Machine-learning estimates, not calculations

{"formula": "I-4 ZnAl2Se4(100) on Pnma BaI2(100)", "xc": "estimated r2SCAN+rVV10", "work of separation [J/m²]": 0.67}
{"formula": "cubic Yb(100)/cubic TiN(100) interface", "xc": "estimated r2SCAN+rVV10", "work of separation [J/m²]": 1.39}